Formula & Symmetry & Functional & εs \\
\hline
Au₂IrLi₂BaF₁₄ & P-1, no. 2 & ML-r2SCAN & 6.5 \\